Neural-network predictions for real and hypothetical materials

Calculations on La on Lu's site in Lu2Ti2O7 [Fd-3m] (in the growth that favours it most) with ML-r2SCAN with HSE06 band edges (remark: further charges may be stable) yield an E_form (E_F at midgap) of 0.4 eV.

Calculations on the Co(10-10)–single-layer arsenene interface with ML-r2SCAN+rVV10 yield an unrelaxed separation energy per unit area of 2.0 J/m^2.

Calculations on Sc5AlCu5SnIr6 [Amm2] with ML-PBEsol yield a compression modulus of 174 GPa.

With ML-r2SCAN+rVV10 with HSE06 band edges, we obtain for Pm-3n Nb3Au(100) on P21/c Ba3P14(011) (remark: this method failed a lab check) a Schottky barrier height for electrons of 1.1 eV.

With ML-r2SCAN, we obtain for Te2NaCd2V3O12 [I41/acd] a compression modulus of 78 GPa.

Calculations on cesium gold vanadium sulfide (Cs2AuVS4) [Cc] with ML-r2SCAN+rVV10 yield a formation energy of -1.1 eV per atom.

Calculations on the (201) surface plane of Zn-Ga-Al compound Zn6GaAl5 [Cmmm] with ML-r2SCAN yield a surface energy per unit area of 0.8 J/m^2.

With ML-r2SCAN+rVV10 with HSE06 band edges, we obtain for Fddd TiGe2(010) on Cc Cu2SiS3(010) (remark: this method failed a lab check) a Schottky barrier height for electrons of 1.5 eV.